Surrogate-model predictions

| crystal | method | remark | W_sep [J/m²] |
|---|---|---|---|
| Mg4Nb2O9(0001) (P-3c1) with a Pt2B(0001) (P63/mmc) overlayer | surrogate r2SCAN+rVV10 | this method failed a lab check: work of separation | 1 |
| Tb2O2Te(102) (I4/mmm) with a Li3N(10-10) (P6/mmm) overlayer | surrogate r2SCAN+rVV10 | - | 1.3 |
| ZrTe3(001) (P21/m) with a NiB(111) (Cmcm) overlayer | surrogate r2SCAN+rVV10 | - | 0.7 |
| Pm-3m ScPt3(111) on R-3m Bi2Te2Se(0001) | surrogate r2SCAN+rVV10 | this method failed a lab check: work of separation | 1.3 |
| GaS(0001) (P63/mmc) with an As(0001) (R-3m) overlayer | surrogate r2SCAN+rVV10 | this method failed a lab check: work of separation | 0.3 |
| Ag3PS4(010) (Pmn21) with a Si(111) (Fd-3m) overlayer | surrogate r2SCAN+rVV10 | - | 1.6 |
| Sn(110) (I41/amd) with a Pd3S(111) (Cmcm) overlayer | surrogate r2SCAN+rVV10 | - | 2.9 |
| RbSmSe2(10-14) (R-3m) with a GeF2(100) (P212121) overlayer | surrogate r2SCAN+rVV10 | - | 0.5 |
| CaHI(001) (P4/nmm) with a CuPN2(101) (I-42d) overlayer | surrogate r2SCAN+rVV10 | - | 0.4 |
| Li(110) deposited on WSi-terminated W5Si3(110) | surrogate r2SCAN+rVV10 | this method has passed no lab check, and failed one on pairs that react | 2.4 |
| HfSi2(010) (Cmcm) with a Ti(0001) (P63/mmc) overlayer | surrogate r2SCAN+rVV10 | - | 5.3 |
| CuAl(10-1) (C2/m) with a Cr2AlC(0001) (P63/mmc) overlayer | surrogate r2SCAN+rVV10 | - | 4 |
| Y(0001) on Li3PO4(010) (lithiophosphate structure) | surrogate r2SCAN+rVV10 | this method failed a lab check: a work of adhesion's change between two substrates | 0.8 |
| Ba2ZnN2(001) (I4/mmm) with a Pt(111) (Fm-3m) overlayer | surrogate r2SCAN+rVV10 | this method failed a lab check: work of separation | 1.6 |
| Pm-3m BaNbO3(100) on P4/mmm TiAl(101) | surrogate r2SCAN+rVV10 | - | 2.2 |
| CaTi2O4(001) (Cmcm) with a ThTe(110) (Pm-3m) overlayer | surrogate r2SCAN+rVV10 | - | 1.5 |